# Predictions of a model fitted to DFT for possibly hypothetical materials (not calculations)

According to ML-r2SCAN on a learned potential's paths, vacancy-mediated Cu self-diffusion in Cu₃VTeS₃ (R3m) (ion charge: 1, path: the easiest) has a migration barrier of 1.0 eV.
At the ML-r²SCAN level, the neutral Ti vacancy in Mg₂Ti₅Ga (Pbam) (Ti-rich) shows an E_f of 1.6 eV.
According to ML-r2SCAN+rVV10, Fm-3m LiCl(100) on P42/nmc ZrO2(100) (remark: this method failed a lab check) has a work per unit area to separate the interface into two free surfaces of 0.8 J/m2.
According to ML-r2SCAN+rVV10 with HSE06 band edges, TiN(001) on Li2O(111) (antifluorite structure) has an n-type Schottky barrier height of 3.3 eV.
At the ML-r²SCAN level, Re₃Ru on amorphous HfO₂ (remark: a learned potential made the glass) shows an unrelaxed work of separation of 2.4 J/m2.
At the ML-HSE06+SOC level, In0.1875Ga0.8125P/Hg0.0625Mg0.9375S on GaAs(001) (remark: this method failed a lab check) shows a hole barrier from In₀.₁₈₇₅Ga₀.₈₁₂₅P into Hg₀.₀₆₂₅Mg₀.₉₃₇₅S of 1.8 eV.
At the ML-r2SCAN+rVV10 with HSE06 band edges level, Bi on Hg's site in MgHg2CdTe4 (I-42m) (in the growth that favours it most) (remark: further charges may be stable) shows a formation energy (E_F = E_g/2) of 0.7 eV.
At the ML model of the study of adsorption in HSE06+D4 (starting from r2SCAN+rVV10's structures) level, Ba₃Ti₉Ag₂Pt₃(102) surface (P4₂/mcm) shows an E_ads of CO (HSE06+D4) of -3.1 eV.